* double perovskite Gd2MgTiO6: ML-HSE06 (remark: without LO-TO splitting) maximum zone-center phonon frequency (no LO-TO splitting) 707 cm⁻¹
* NaYCdF6 (P3): ML-r2SCAN+U (remark: without LO-TO splitting) maximum zone-center phonon frequency (no LO-TO splitting) 448 cm⁻¹
* NaBeBr3 (C2/c): ML-r²SCAN (remark: without LO-TO splitting) maximum zone-center phonon frequency (no LO-TO splitting) 550 cm⁻¹
* VCuNi10Sb4 (#12): ML-r²SCAN (remark: without LO-TO splitting) maximum zone-center phonon frequency (no LO-TO splitting) 283 cm⁻¹
* Ce3PuO8 (#65): ML-PBEsol+U (remark: without LO-TO splitting) maximum zone-center phonon frequency (no LO-TO splitting) 594 cm⁻¹
* CsBr (Pm-3m): ML-r2SCAN+rVV10 (remark: without LO-TO splitting) maximum zone-center phonon frequency (no LO-TO splitting) 105 cm⁻¹
* Ba3Hf2O5S2 (I4/mmm): ML-r²SCAN (remark: without LO-TO splitting) maximum zone-center phonon frequency (no LO-TO splitting) 710 cm⁻¹
* Y4SnGeTe2 (#160): ML-r2SCAN+rVV10 (remark: without LO-TO splitting) maximum zone-center phonon frequency (no LO-TO splitting) 201 cm⁻¹
* LaPtIn2Te4 (#10): ML-r2SCAN+rVV10 (remark: without LO-TO splitting) maximum zone-center phonon frequency (no LO-TO splitting) 162 cm⁻¹
* Ba2ZnNiO5 (#19): ML-r2SCAN+U (remark: without LO-TO splitting) maximum zone-center phonon frequency (no LO-TO splitting) 679 cm⁻¹
* MgHg3O4 (#5): ML-r2SCAN+U (remark: without LO-TO splitting) maximum zone-center phonon frequency (no LO-TO splitting) 647 cm⁻¹
* K2MnFeSe4 (#166): ML-r2SCAN+rVV10 (remark: without LO-TO splitting) maximum zone-center phonon frequency (no LO-TO splitting) 266 cm⁻¹
* Zr3N4 (R-3m): ML-r²SCAN (remark: without LO-TO splitting) maximum zone-center phonon frequency (no LO-TO splitting) 696 cm⁻¹
* Mg2CoTa2O8 (C2/c): ML-r²SCAN (remark: without LO-TO splitting) maximum zone-center phonon frequency (no LO-TO splitting) 837 cm⁻¹
* Ba3In2As4 (#62): ML-HSEsol (remark: without LO-TO splitting) maximum zone-center phonon frequency (no LO-TO splitting) 216 cm⁻¹
* LiSrNiF6 (#163): ML-r2SCAN+U (remark: without LO-TO splitting) maximum zone-center phonon frequency (no LO-TO splitting) 571 cm⁻¹
* Cs6Rb2Mn6MoCl24 (#225): ML-r2SCAN+U+rVV10 (remark: without LO-TO splitting) maximum zone-center phonon frequency (no LO-TO splitting) 304 cm⁻¹
* SrCeMg2Ag4F16 (Pmmm): ML-r²SCAN (remark: without LO-TO splitting) maximum zone-center phonon frequency (no LO-TO splitting) 491 cm⁻¹
* CuMgP4O12 (#15): ML-r2SCAN+U (remark: without LO-TO splitting) maximum zone-center phonon frequency (no LO-TO splitting) 1337 cm⁻¹
* Ca6Os2ON6 (P3m1): ML-r²SCAN (remark: without LO-TO splitting) maximum zone-center phonon frequency (no LO-TO splitting) 836 cm⁻¹
* Nd2Ni2O5 (#15): ML-r2SCAN+U (remark: without LO-TO splitting) maximum zone-center phonon frequency (no LO-TO splitting) 661 cm⁻¹
* Gd10Al6In3GaO20 (#166): ML-r²SCAN (remark: without LO-TO splitting) maximum zone-center phonon frequency (no LO-TO splitting) 795 cm⁻¹
* CuGaAl2O5 (P3m1): ML-r²SCAN (remark: without LO-TO splitting) maximum zone-center phonon frequency (no LO-TO splitting) 837 cm⁻¹
* PbNi(SeO4)2 (#148): ML-r2SCAN+U (remark: without LO-TO splitting) maximum zone-center phonon frequency (no LO-TO splitting) 901 cm⁻¹
* Na2KCl4 (#14): ML-r2SCAN+U (remark: without LO-TO splitting) maximum zone-center phonon frequency (no LO-TO splitting) 281 cm⁻¹
* Mg2TiO4 (magnesium orthotitanate) (#62): ML-r2SCAN+U (remark: without LO-TO splitting) maximum zone-center phonon frequency (no LO-TO splitting) 845 cm⁻¹
* Cs2Hg3Br8 (C2/m): ML-r2SCAN+rVV10 (remark: without LO-TO splitting) maximum zone-center phonon frequency (no LO-TO splitting) 196 cm⁻¹
* TaSbTe2O11 (#2): ML-r2SCAN+U (remark: without LO-TO splitting) maximum zone-center phonon frequency (no LO-TO splitting) 904 cm⁻¹
* BTi2Te5 (#63): ML-PBEsol+U (remark: without LO-TO splitting) maximum zone-center phonon frequency (no LO-TO splitting) 631 cm⁻¹
* CdAlPSe (R3m): ML-r2SCAN+rVV10 (remark: without LO-TO splitting) maximum zone-center phonon frequency (no LO-TO splitting) 413 cm⁻¹
* CsZrCdAsO6 (#11): ML-r²SCAN (remark: without LO-TO splitting) maximum zone-center phonon frequency (no LO-TO splitting) 850 cm⁻¹
* Na2HoZrCl8 (#31): ML-r2SCAN0 (remark: without LO-TO splitting) maximum zone-center phonon frequency (no LO-TO splitting) 331 cm⁻¹